Q: What does ML-r²SCAN with HSE06's shift give for amorphous Zr59Ti41 oxide (remark: a learned potential made the glass; this method failed a lab check)?
A: The predicted optical band gap E<sub>g</sub> from the Tauc plot is 4.3 eV.

Q: What does ML-hybrid DFT (HSE06) give for the (100) surface of LiCa2C3H (space group P4/mbm) (from the bulk band edges)?
A: The ionisation energy is 2.1 eV.

Q: What does ML-DFT (r2SCAN) give for the (011) face of H2 P1 Pd6 (space group Cmcm)?
A: The work function Φ is 4.9 eV.

Task: estimate the ML-DFT (r2SCAN) result for the (001) surface of ScTiPt2 (space group Cm).
Answer: work function Φ 3.7 eV